Machine-learning estimates, not calculations

According to ML-estimated r2SCAN+rVV10, the tetragonal Mn2Au(001)/cubic C(110) interface (remark: this method failed a lab check: work of separation) has a W_sep of 4.04 J/m2.
According to ML-estimated r2SCAN+rVV10, CoAl(110) on ZrO2(101) (tetragonal zirconia structure) (remark: this method failed a lab check: a work of adhesion's change between two substrates) has a W_sep of 1.3 J/m2.
According to ML-estimated r2SCAN+rVV10, the tetragonal Ta2Si(101)/tetragonal Ba2ZrS4(001) interface (remark: this method failed a lab check: work of separation) has a W_sep of 1.49 J/m2.
According to ML-estimated r2SCAN+rVV10, the SiO2(001) (P41212)/cubic K3AuO(110) interface has a W_sep of 1.45 J/m2.
According to ML-estimated r2SCAN+rVV10, the cubic ThGe(100)/tetragonal ThSiO4(110) interface (remark: this method failed a lab check: work of separation) has a W_sep of 1.18 J/m2.
According to ML-estimated r2SCAN+rVV10, the rhombohedral Zr3O(0001)/hexagonal YGa2(0001) interface has a W_sep of 3.34 J/m2.
At the ML-estimated r2SCAN+rVV10 level, the tetragonal V3S(101)/monoclinic ZnV2O6(001) interface (remark: this method failed a lab check: work of separation) shows a W_sep of 2.4 J/m2.
At the ML-estimated r2SCAN+rVV10 level, the tetragonal InGaSb2(100) [zincblende (110)]/tetragonal OsAl2(001) interface shows a W_sep of 1.28 J/m2.